Machine-learning estimates, not calculations

When the Hf_Si-Y_Si complex in orthorhombic Si2N2O is calculated with ML-estimated HSE06 (remark: shallow levels aren't counted), the E_C − ε(0/-1) is 5.06 eV.

When an In_Hf substitution paired with lanthanum replacing a zirconium atom in Hf0.5Zr0.5O2 in hafnia's polar orthorhombic form, with Hf and Zr in alternate (001) planes is calculated with ML-predicted HSE06 (remark: shallow levels aren't counted), the +2/+1 level below the conduction band minimum is 5.17 eV.

When the F_O-Fe_i complex in B1 MgO is calculated with ML-predicted HSE06 (remark: shallow levels aren't counted), the depth of the +1/0 level below the CBM is 0.2 eV.

We ran ML-estimated HSE06 on As on Ge's site next to interstitial Fe in SiGe, ordered as zinc blende (the real alloy is random) (remark: shallow levels aren't counted) and found that its E_C − ε(+1/0) is 0.05 eV.

We ran estimated HSE06 on Mg on the B sublattice adjacent to the C-on-N substitution in cubic BN (remark: shallow levels aren't counted) and found that its +1/0 level below the conduction band minimum is 5.36 eV.

When a complex of Hf replacing a Ga atom and a Cu interstitial in wurtzite GaN is calculated with ML-predicted HSE06 (remark: shallow levels aren't counted), the distance of the +2/0 level below the conduction band is 0.7 eV.

We ran ML-estimated hybrid DFT (HSE06) on a defect pair of a vanadium interstitial and carbon replacing oxygen in hexagonal La2O3 (remark: shallow levels aren't counted) and found that its (8+/7+) level's depth below the conduction band minimum is 3.22 eV.

When a Na interstitial beside a vacant Si site in Si-I is calculated with ML-HSE06 (remark: shallow levels aren't counted), the +1/0 thermodynamic level below the CBM is 0.91 eV.

When F on Ge's site next to P on Ge's site in diamond-cubic Ge (Fd-3m) is calculated with surrogate HSE06 (remark: shallow levels aren't counted), the -1/-2 transition level relative to the CBM (downward) is 0.03 eV.

We ran estimated HSE06 on interstitial H next to a single Cl atom replacing O in bixbyite Sc2O3 (remark: shallow levels aren't counted) and found that its CBM-referenced depth of ε(+2/0) is 2.15 eV.

When a nearest-neighbor pair of a N atom at an interstitial site and a P atom occupying an O site in α-Al2O3 is calculated with ML-HSE06 (remark: shallow levels aren't counted), the +1/0 thermodynamic level below the CBM is 4.88 eV.

We ran surrogate HSE06 on Mg on W's site next to N on Se's site in 2H-WSe2 (remark: shallow levels aren't counted) and found that its depth of the -1/-2 level below the CBM is 0.62 eV.

We ran ML-predicted HSE06 on Sn occupying one Si site and Y on the Si sublattice side by side in α-quartz SiO2 (P3221) (remark: shallow levels aren't counted) and found that its 0/-1 transition level relative to the CBM (downward) is 5.5 eV.

We ran ML-predicted HSE06 on nitrogen at an arsenic site beside fluorine on the arsenic site in zinc-blende GaAs (remark: shallow levels aren't counted) and found that its energy of the +1/0 transition below the conduction band bottom is 0.68 eV.

When Na at an interstitial site and an interstitial O atom on neighbouring sites in 4H-SiC is calculated with estimated HSE06 (remark: shallow levels aren't counted), the distance of the +1/-1 level below the conduction band is 1 eV.

When the first-neighbour pair formed by substitutional Si on the Ga site and B substituting for Ga in β-Ga2O3 (C2/m) is calculated with estimated HSE06 (remark: shallow levels aren't counted), the distance of the +2/+1 level below the conduction band is 3.8 eV.

We ran ML-predicted HSE06 on Si occupying one Sn site and P on the Sn sublattice side by side in cassiterite (SnO2) (remark: shallow levels aren't counted) and found that its distance of the +2/+1 level below the conduction band is 2.34 eV.

We ran ML-predicted HSE06 on Sc substituting for Ce next to a single Sc atom replacing Ce in ceria (CeO2) (remark: shallow levels aren't counted) and found that its CBM-referenced depth of ε(0/-2) is 2.33 eV.

When substitutional zirconium on the molybdenum sublattice paired with the sulfur vacancy in 2H-MoS2 (P63/mmc) is calculated with surrogate HSE06 (remark: shallow levels aren't counted), the distance of the -1/-2 level below the conduction band is 1.19 eV.

We ran estimated HSE06 on a complex of a Be_i interstitial and a Ni_i interstitial in zinc-blende ZnSe (remark: shallow levels aren't counted) and found that its ε(+2/0) measured down from the conduction band edge is 0.46 eV.

When a nearest-neighbor pair of phosphorus replacing a hafnium atom and arsenic in place of one hafnium atom in monoclinic HfO2 is calculated with surrogate HSE06 (remark: shallow levels aren't counted), the -2/-4 thermodynamic level below the CBM is 0.77 eV.

When substitutional Mg paired with a vanadium interstitial in diamond (C) is calculated with surrogate HSE06 (remark: shallow levels aren't counted), the E_CBM - E(+/0) is 3.16 eV.

We ran ML-HSE06 on B on Ge's site next to Zr on Ge's site in quartz-type GeO2 (remark: shallow levels aren't counted) and found that its +1/0 thermodynamic level below the CBM is 4.68 eV.

When the C_i defect directly beside Ga on the Cd sublattice in zinc-blende CdTe is calculated with ML-predicted HSE06 (remark: shallow levels aren't counted), the distance of the +3/+1 level below the conduction band is 1.42 eV.

We ran ML-estimated HSE06 on a vacant Zn site adjacent to an extra O atom between lattice sites in InGaZnO4 (P2/m) (an ordered alloy) (remark: shallow levels aren't counted) and found that its transition level below conduction band (+2/+1) is 2.24 eV.

When Ni on the Hf sublattice with the O_i defect as its nearest neighbour in hafnon (HfSiO4) is calculated with estimated HSE06 (remark: shallow levels aren't counted), the transition level below conduction band (+1/0) is 6.27 eV.

We ran ML-estimated HSE06 on a vacancy of Zn next to interstitial Cu in cubic ZnS (remark: shallow levels aren't counted) and found that its charge transition level (+2/+1) below the conduction band minimum is 3.31 eV.

When Fe occupying one Zn site as a nearest neighbour of Zn at an interstitial site in wurtzite ZnO is calculated with surrogate HSE06 (remark: shallow levels aren't counted), the distance of the +3/+2 level below the conduction band is 2.17 eV.

We ran estimated HSE06 on Cu on Zr's site next to N on O's site in monoclinic ZrO2 (P21/c) (remark: shallow levels aren't counted) and found that its transition level below conduction band (+5/+4) is 4.89 eV.

When Zn on In's site next to interstitial vanadium (V, which isn't a vacancy) in zinc-blende InP (F-43m) is calculated with ML-predicted HSE (remark: shallow levels aren't counted), the (2+/1+) CTL below the CBM is 0.61 eV.

When an O vacancy beside La substituting for Y in cubic Y2O3 (Ia-3) is calculated with ML-estimated HSE06 (remark: shallow levels aren't counted), the 0/-1 level below the conduction band minimum is 0.36 eV.

We ran ML-estimated HSE06 on an extra Cr atom between lattice sites paired with one Cl atom in place of a host O atom at nearest-neighbour distance in rhombohedral LaAlO3 (R-3c) (remark: shallow levels aren't counted) and found that its transition level below conduction band (+4/+3) is 3.7 eV.